ML-r²SCAN+rVV10 gives ZrHTeCl [#1] a hole mass of 0.80 mₑ. ML-r2SCAN gives the largely disordered Pb3Mg/amorphous HfO2 interface (remark: a learned potential made the glass) a W_sep (unrelaxed) of 1.14 J/m². ML-HSE06 gives LaPdF7 [#14] a predicted E_gap of 4.21 eV. ML-r²SCAN+rVV10 gives Ag4As38S58 glass (remark: a learned potential made the glass) a ΔE_f of -0.05 eV per atom. ML-RPBE predicts that the (100) surface plane of ZnS (zinc(II) sulfide) [#63] has a ΔE_H (RPBE) of 1.45 eV. ML-r2SCAN predicts that Nb8Mn [#139] has a shear modulus G of 32.6 GPa. ML-PBEsol predicts that the (0001) surface plane of Hf11ZrN16 [#146] has an ionization energy of 5.69 eV. ML-r²SCAN with HSE06's shift gives amorphous Ti50B27Co23 oxynitride with 13% N (remark: a learned potential made the glass; this method failed a lab check) a predicted Tauc gap of 3.62 eV. ML-r²SCAN+U gives Ca3Co2Nb3O12 [#15] a bulk modulus B of 148 GPa. ML-r2SCAN predicts that the (1-10) surface plane of LiMn6Mo16TcO56 [#1] has an E_surf of 0.38 J/m². ML-r2SCAN predicts that TaNbO5 [P-1] has a r2SCAN high-frequency relative permittivity of 5.13. ML-r2SCAN gives Pb2ZnSi2O7 [#136] a bulk modulus B of 81 GPa.